| Compound | Space group | Case | Functional | Result |
|---|---|---|---|---|
| Cu3MgRh2S6 | C2/m | - | ML-r²SCAN | E<sub>f</sub> -0.57 eV atom⁻¹ |
| K4CuSi2O7 | P-1 | (1-21) surface, from the bulk band edges | ML-r²SCAN | ionisation energy 3.91 eV |
| orthorhombic MgWO<sub>4</sub>(101) surface | #62 | - | ML-r2SCAN+rVV10 | ionisation energy 7.53 eV |
| Lu2TiVN5 | Cmc21 | - | ML-r²SCAN | elastic shear modulus 96 GPa |